Estimated by a model fitted to DFT

At the surrogate DFT-HSE06 level, In on C's site next to interstitial C in C (Fd-3m) (remark: shallow levels aren't counted) shows a transition level below conduction band (0/-1) of 2.65 eV.
At the ML-DFT-HSE06 level, a pair made of a substitutional niobium impurity at the gallium site and a substitutional cadmium impurity at the gallium site in zinc-blende gallium(III) phosphide (remark: shallow levels aren't counted) shows a transition level below conduction band (0/-1) of 0.78 eV.
At the estimated DFT-HSE06 level, a pair made of the nitrogen interstitial and a substitutional aluminum impurity at the silicon site in 4H-silicon carbide (No. 186) (remark: shallow levels aren't counted) shows a transition level below conduction band (-1/-2) of 0.49 eV.
According to surrogate DFT-HSE06, a vacancy of Mg next to interstitial C in MgO (Fm-3m) (remark: shallow levels aren't counted) has a transition level below conduction band (0/-1) of 2.75 eV.
According to ML-DFT-HSE06, a pair made of the carbon interstitial and a substitutional germanium impurity at the gallium site in alpha-gallium(III) nitride (remark: shallow levels aren't counted) has a transition level below conduction band (+3/+2) of 2.62 eV.